Within ML-r2SCAN+rVV10, NiTa2Se6 (space group C2/m) is found to have a plasma frequency of 1.80 eV.
Within an ML model of a dielectric-dependent hybrid with spin–orbit coupling, the interface of BaHf0.75Ge0.25O3 with Sr0.5Ca0.5ZrO3 on Ba0.5Sr0.5Hf0.75Sn0.25O3(001) (remark: this method failed a lab check) is found to have a hole barrier from the first layer into the second of 0.19 eV.
P63/mmc Re(0001) on Fm-3m Ir2P(111) was studied in ML-r2SCAN+rVV10 (remark: this method failed a lab check), where its work of separation equals 4.51 J/m².
Within ML-DFT (r2SCAN), Ba2SrLa6 (space group P6/mmm) is found to have a plasma frequency of 1.92 eV.
Within ML-r2SCAN+rVV10, Sn11H12As4O8Ca2 (space group P-1) is found to have a bulk modulus of 20.8 GPa.
AuSn (10-10) [P63/mmc] on top of lithium antimonide (100) [Fm-3m], lattice match 2 was studied in ML-r2SCAN+rVV10 with HSE06 band edges (remark: this method failed a lab check), where its electron barrier equals 0.95 eV.
Within ML-r2SCAN+rVV10, WC-terminated ζ-Fe2N-structured ditungsten carbide (110) covered by nickel (001) (remark: this method failed a lab check) is found to have a work of separation of 4.61 J/m².
Within ML-r2SCAN+U, a neutral vacancy on the O sublattice (V_O) in HCoAsO4 (space group Pnma) (O-rich) is found to have a formation energy of 2.23 eV.
Within ML-DFT (r2SCAN), Nb21AlV2Ge4 (space group R-3m) is found to have a bulk modulus of 173 GPa.
Within ML-DFT (r2SCAN), CaZn2GaCo2Si4 (space group R-3m) is found to have an estimated band gap of 0.00 eV.
Sc2CrCoSi2C (space group Cm) was studied in ML-DFT (r2SCAN), where its formation energy equals -0.63 eV/atom.
glassy Al0.08Sb0.09Te0.83 was studied in ML-hybrid DFT (HSE06) (remark: a learned potential made the glass), where its estimated gap without tail states equals 1.18 eV.